Properties predicted by machine learning for materials that may not exist

Crystal  Functional  Remark  Result
amorphous Si87La13 oxynitride with 38% N  ML-r²SCAN  a learned potential made the glass  estimated gap with tail states 3.30 eV
amorphous Te–Ti–O–N (20.8 at.% Te, 15.7 at.% Ti, 44.4 at.% O and 19 at.% N)  ML-HSE06  a learned potential made the glass  estimated gap with tail states 2.59 eV
amorphous Al85Sc15 oxynitride with 17% N  ML-r²SCAN  a learned potential made the glass  estimated gap with tail states 3.34 eV
amorphous Ge–Ta–O (23.3 at.% Ge, 8.6 at.% Ta and 68.1 at.% O)  ML-HSE06  a learned potential made the glass  estimated gap with tail states 4.87 eV
amorphous Ta–Si–Sc–O (13.7 at.% Ta, 13.1 at.% Si, 5.1 at.% Sc and 68.1 at.% O)  ML-r²SCAN  a learned potential made the glass  estimated gap with tail states 3.89 eV
amorphous As30Ga22S48  ML-r²SCAN+D3  a learned potential made the glass  estimated gap without tail states 1.77 eV
amorphous GaGeSiSe (atomic ratio Ga:Ge:Si:Se = 4:50:17:29)  ML-r²SCAN+D3  a learned potential made the glass  estimated gap without tail states 1.40 eV
amorphous Y–Si–O–N (21.8 at.% Y, 18.6 at.% Si, 38.7 at.% O and 20.8 at.% N)  ML-r²SCAN  a learned potential made the glass  estimated gap with tail states 3.38 eV
amorphous GeSiTeS (atomic ratio Ge:Si:Te:S = 18:23:17:42)  ML-HSE06  a learned potential made the glass  estimated gap without tail states 2.30 eV
amorphous GeSiAsTe (atomic ratio Ge:Si:As:Te = 10:6:13:71)  ML-HSE06  a learned potential made the glass  estimated gap without tail states 1.35 eV
amorphous Si13Sb26Te24Se37  ML-HSE06  a learned potential made the glass  estimated gap without tail states 1.87 eV
amorphous Sr–Si–Ta–O (12.5 at.% Sr, 12.1 at.% Si, 11.1 at.% Ta and 64.3 at.% O)  ML-HSE06  a learned potential made the glass  estimated gap with tail states 5.11 eV
amorphous As14Si23S63  ML-HSE06  a learned potential made the glass  estimated gap without tail states 3.35 eV
amorphous As39Si10Ge4Te33Se14  ML-HSE06  a learned potential made the glass  estimated gap without tail states 1.66 eV
amorphous Si77Al13Ti10 oxide  ML-r²SCAN  a learned potential made the glass  estimated gap with tail states 3.42 eV
amorphous La–Si–Y–O–N (25.4 at.% La, 11.3 at.% Si, 3.6 at.% Y, 47.2 at.% O and 12.5 at.% N)  ML-r²SCAN  a learned potential made the glass  estimated gap with tail states 3.11 eV
amorphous Sc–Al–O–N (29.7 at.% Sc, 13.4 at.% Al, 41.6 at.% O and 15.4 at.% N)  ML-r²SCAN  a learned potential made the glass  estimated gap with tail states 2.99 eV
amorphous GeSiTeSe (atomic ratio Ge:Si:Te:Se = 13:11:45:31)  ML-r²SCAN+D3  a learned potential made the glass  estimated gap without tail states 1.24 eV
amorphous Si–Na–O (27.2 at.% Si, 12.2 at.% Na and 60.6 at.% O)  ML-r²SCAN  a learned potential made the glass  estimated gap with tail states 4.15 eV
amorphous GeSiAsSb (atomic ratio Ge:Si:As:Sb = 38:7:35:20)  ML-r²SCAN+D3  a learned potential made the glass  estimated gap without tail states 1.20 eV
amorphous Si62Ta38 oxynitride with 37% N  ML-r²SCAN  a learned potential made the glass  estimated gap with tail states 2.38 eV
amorphous GeAsSe (atomic ratio Ge:As:Se = 5:33:62)  ML-HSE06  a learned potential made the glass  estimated gap without tail states 2.26 eV
amorphous GeSiSe (atomic ratio Ge:Si:Se = 11:8:81)  ML-r²SCAN+D3  a learned potential made the glass  estimated gap without tail states 1.80 eV
amorphous GeTeSe (atomic ratio Ge:Te:Se = 20:62:18)  ML-r²SCAN+D3  a learned potential made the glass  estimated gap without tail states 1.06 eV